Machine-learning estimates for real and hypothetical materials (not simulated directly).

ML-DFT (r2SCAN) run on Cu3SnSe3S [Cm] finished: fraction of daylight transmitted by a 10-nm-thick film = 59.1 %
ML-DFT (r2SCAN) run on YAgIn5 [P4/mmm] finished: fraction of daylight transmitted by a 10-nm-thick film = 18.2 %